Compound; Space group; Functional; Static dielectric constant
Ca2GdB2O6Cl; No. 11; ML-r2SCAN and HSE06; 10.7